Task: estimate the ML model of the study of adsorption in HSE06 (starting from r²SCAN's structures) result for the (131) facet of monoclinic Mg<sub>4</sub>CaO<sub>5</sub> (magnesium calcium oxide) (C2/m).
Answer: adsorption energy of H by HSE06 1.46 eV

Task: estimate the ML-r2SCAN result for the (101) surface of GeN (P4/mmm).
Answer: adsorption energy of O by r2SCAN 0.88 eV